A fitted model's guesses for materials that may not exist.

With ML-r2SCAN+rVV10 with HSE06 band edges, we obtain for the SrZnF4(001) [I41/a]/ScAl3N4(010) [Cm] [wurtzite (11-20)] heterojunction a valence band step from ScAl3N4 to SrZnF4 of -3.29 eV.
With ML-r2SCAN+rVV10 with HSE06 band edges, we obtain for the NaHoS2(10-14) [R-3m]/RbAlF4(001) [P4/mbm] heterojunction (remark: 4f levels left out) a valence band step from RbAlF4 to NaHoS2 of 2.37 eV.